Approximate values from a learned model for materials that may not exist

When F on O's site in Mg2SiO4 in Cmc21 (in the growth that favours it most) is calculated with ML-r2SCAN with HSE06 band edges (remark: further charges may be stable), the formation energy with Fermi level in mid gap is 0.89 eV.
When Bi on Te's site in Ag2Al2Te3S in C2 is calculated with an ML model of the study of a defect (r2SCAN+rVV10, against HSE06's band edges) (remark: further charges may be stable), the defect's formation energy in mid-gap, under the growth that favours it is 1.48 eV.
We ran ML-r2SCAN+rVV10 with HSE06 band edges on Cr substituting for In in cubic ordered InAs0.875P0.125 in F-43m, #216 (under the most favorable growth conditions for the defect) (remark: further charges may be stable) and found that its formation energy with Fermi level in mid gap is 1.55 eV.
When Sc on Si's site in Cd2GeSiAs4 in I-4 (in the growth that favours it most) is calculated with ML-r2SCAN+rVV10 with HSE06 band edges (remark: further charges may be stable), the formation energy with Fermi level in mid gap is 1.41 eV.
When a P vacancy in triclinic Sr2Zn2Ge3As7P in P-1, #2 (under the most favorable growth conditions for the defect) is calculated with ML-r2SCAN+rVV10 with HSE06 band edges (remark: further charges may be stable), the formation energy with Fermi level in mid gap is 1.37 eV.
We ran ML-r2SCAN with HSE06 band edges on Li substituting for Mg in trigonal ordered Mg0.5Zn0.5Se0.5S0.5 in P3m1, #156 (under the most favorable growth conditions for the defect) (remark: further charges may be stable) and found that its formation energy with Fermi level in mid gap is 0.05 eV.
We ran ML-r2SCAN with HSE06 band edges on a Tl interstitial in trigonal Tl3AlO6 in P3m1, #156 (under the most favorable growth conditions for the defect) (remark: further charges may be stable) and found that its formation energy with Fermi level in mid gap is 0.54 eV.
We ran ML-r2SCAN with HSE06 band edges on Nd on Zn's site in Ca2ZnO3 in Cmc21 (in the growth that favours it most) (remark: further charges may be stable) and found that its formation energy with Fermi level in mid gap is 0.39 eV.